Machine-learning estimates, not calculations

At the ML-predicted r2SCAN+rVV10 level, Pm-3m ZrRu(100) on P4/mbm Nb3B2(100) shows a work of interfacial separation of 6 J/m². At the ML-predicted r2SCAN+rVV10 level, Im-3m V(110) on R-3 ZnGeO3(0001) (remark: this method failed a lab check: work of separation) shows a work of interfacial separation of 2.04 J/m². At the ML-predicted r2SCAN+rVV10 level, NiSi2(111) grown on BeO2H2(001) (remark: this method failed a lab check: work of separation) shows a work of interfacial separation of 0.48 J/m². According to ML-predicted r2SCAN+rVV10, B13C2(0001) grown on PdHg(110) has a work of interfacial separation of 2.37 J/m². According to ML-predicted r2SCAN+rVV10, I4/mmm Pt2Si(101) on Pnma Ni2Si(001) has a work of interfacial separation of 3.24 J/m². According to ML-predicted r2SCAN+rVV10, P63/mmc LaSeF(10-12) on I-42d CuInS2(101) has a work of interfacial separation of 0.7 J/m². At the ML-predicted r2SCAN+rVV10 level, Fm-3m TbTe(100) on P63/mmc Ti3SiC2(10-12) shows a work of interfacial separation of 1.42 J/m². According to ML-predicted r2SCAN+rVV10, R-3m Y2C(0001) on P63/mmc AuSn(0001) has a work of interfacial separation of 2.93 J/m². At the ML-predicted r2SCAN+rVV10 level, P4/mmm PdHg(101) on I4/mcm Ta2B(211) shows a work of interfacial separation of 3.08 J/m². According to ML-predicted r2SCAN+rVV10, AlB2(0001) grown on rhombohedral LaAlO3(10-14) (remark: this method failed a lab check: work of separation) has a work of interfacial separation of 1.71 J/m². At the ML-predicted r2SCAN+rVV10 level, CoSi(111) grown on HfB2(0001) shows a work of interfacial separation of 5.37 J/m². According to ML-predicted r2SCAN+rVV10, Fm-3m DyH2(110) on Ama2 Sr2GeSe4(010) (remark: this method failed a lab check: work of separation) has a work of interfacial separation of 1.15 J/m². At the ML-predicted r2SCAN+rVV10 level, PbClF(001) grown on CdSnP2(100) shows a work of interfacial separation of 0.46 J/m². At the ML-predicted r2SCAN+rVV10 level, TiSi2(001) [Cmcm] grown on Ta2Ni(211) shows a work of interfacial separation of 4.09 J/m². At the ML-predicted r2SCAN+rVV10 level, YCuS2(101) grown on Cs2S3(010) shows a work of interfacial separation of 0.59 J/m². At the ML-predicted r2SCAN+rVV10 level, CuAl(10-1) grown on BaMoO4(001) (remark: this method failed a lab check: work of separation) shows a work of interfacial separation of 1.04 J/m².